ML-r²SCAN+U predicts that Mn₄Sn₃PdO₁₆ [P2/c] (300 K) has a median speed of heat-carrying phonons of 3.76 km s⁻¹.
ML-r2SCAN gives Na₃Ge₃TaSi₂O₁₄ [P1] (300 K) a median speed of heat-carrying phonons of 2.60 km s⁻¹.
ML-r²SCAN+rVV10 predicts that In₃Bi₃Te₉S₂ [P3m1] (300 K) has a median speed of heat-carrying phonons of 1.22 km s⁻¹.
ML-r2SCAN gives Ga₁₅Co₂Ir₂C₃O₃₀ [P4̄2m] (300 K) a median speed of heat-carrying phonons of 3.23 km s⁻¹.
ML-r2SCAN predicts that Sr₂OsH₆ [Fm3̄m] (300 K) has a median speed of heat-carrying phonons of 2.26 km s⁻¹.
ML-r2SCAN gives SrPdO2 [Cmcm] (at 300 K) a median speed of heat-carrying phonons of 2.67 km s⁻¹.
ML-r2SCAN gives RaTi₄(PO₄)₆ [R3̄] (300 K) a median speed of heat-carrying phonons of 2.37 km s⁻¹.
ML-r2SCAN gives InZrSbO₆ [P1̄] (300 K) a median speed of heat-carrying phonons of 3.26 km s⁻¹.
ML-r2SCAN gives Gd₂OSeCl₂ [P1̄] (300 K) a median speed of heat-carrying phonons of 1.98 km s⁻¹.
ML-r2SCAN predicts that NaLi₃TaVSi₄O₁₄ [P2₁] (300 K) has a median speed of heat-carrying phonons of 3.30 km s⁻¹.
ML-r²SCAN+rVV10 predicts that CaGeP₂S₆ [P2₁/c] (300 K) has a median speed of heat-carrying phonons of 2.13 km s⁻¹.
ML-r2SCAN gives AgSi₁₅C₁₆ [Cm] (300 K) a median speed of heat-carrying phonons of 5.69 km s⁻¹.
ML-r²SCAN+U predicts that CoSc₃S₆ [R3] (300 K) has a median speed of heat-carrying phonons of 3.17 km s⁻¹.
ML-r²SCAN+rVV10 gives Al₂CdCu₄GeSe₄S₄ [Cm] (300 K) a median speed of heat-carrying phonons of 2.36 km s⁻¹.
ML-r2SCAN gives C₆H₆N₂O₄S [P2₁] (300 K) a median speed of heat-carrying phonons of 2.20 km s⁻¹.
ML-r²SCAN+rVV10 gives Sr2AsCl [R-3m] (at 300 K) a median speed of heat-carrying phonons of 1.96 km s⁻¹.
ML-r2SCAN predicts that Mg10Zn5Te3Se6S6 [I-4m2] (at 300 K) has a median speed of heat-carrying phonons of 2.17 km s⁻¹.
ML-r2SCAN predicts that Ra4V2WO12 [R3m] (at 300 K) has a median speed of heat-carrying phonons of 1.90 km s⁻¹.
ML-r2SCAN gives Na₂YIO₆ [P2₁/c] (300 K) a median speed of heat-carrying phonons of 3.32 km s⁻¹.
ML-r²SCAN+U predicts that SnCr₂GeO₆ [R3] (300 K) has a median speed of heat-carrying phonons of 3.86 km s⁻¹.
ML-r2SCAN gives SrCa3CdO5 [Fddd] (at 300 K) a median speed of heat-carrying phonons of 3.55 km s⁻¹.
ML-r²SCAN+rVV10 predicts that Fe2CsTe3 [P21/m] (at 300 K) has a median speed of heat-carrying phonons of 1.189 km s⁻¹.
ML-r2SCAN gives NiRhIO6 [P-31c] (at 300 K) a median speed of heat-carrying phonons of 3.18 km s⁻¹.
ML-r²SCAN+U gives BaCrP₂O₇ [P2₁/c] (300 K) a median speed of heat-carrying phonons of 2.43 km s⁻¹.